Machine-learning estimates, not calculations

formula, functional, remark, work of separation [J/m²]
Cr3C2 (001) (Pnma)/AgGaSe2 (101) (I-42d) interface, ML-r2SCAN+rVV10, this method failed a lab check: work of separation, 2.3
Au (100) (Fm-3m)/Sr3P2O8 (01-12) (R-3m) interface, ML-r2SCAN+rVV10, this method failed a lab check: work of separation, 0.7
film of K (110) on NaTaO3 (120), ML-r2SCAN+rVV10, this method failed a lab check: a work of adhesion's change between two substrates, 0.8
film of Ti (0001) on ReB2 (11−20), ML-r2SCAN+rVV10, "this method has passed no lab check, and failed one on pairs that react", 6.1
ZrSi2 (021) (Cmcm)/SrNbO3 (100) (Pnma) interface, ML-r2SCAN+rVV10, -, 2.1
AuSn4 (010) (Ccce)/Ta2Se (001) (P4/nmm) interface, ML-r2SCAN+rVV10, -, 0.5
Mo3Si (100) (Pm-3n)/TiAl (101) (P4/mmm) interface, ML-r2SCAN+rVV10, -, 4.1
Co2MnGa (100) (Fm-3m)/Ni3Sn4 (100) (C2/m) interface, ML-r2SCAN+rVV10, -, 3.6